Predictions of a model fitted to DFT for known or invented materials.

Calculations on Ba2ZnUO6 in Fm-3m with ML-r²SCAN+U yield a hole effective mass of 1.6 m_e.